Surrogate-model predictions

Compound & Functional & Remark & Work of interfacial separation [J m⁻²] \\
\hline
Zr$_5$Al$_3$C (0001)/hexagonal CdSe (0001)B interface & surrogate r²SCAN+rVV10 & this method failed a lab check: work of separation & 2.16 \\
tetragonal GeO$_2$ (100)/KH (100) interface & surrogate r²SCAN+rVV10 & - & 0.44 \\